ML-DFT-r2SCAN predicts that amorphous Ti54Si37Al9 oxide (remark: a learned potential made the glass) has a static dielectric constant of 12.
an ML model of a learned potential predicts that amorphous Al56Ti44 oxynitride with 40% N has a mass density of 3.8 g/cc.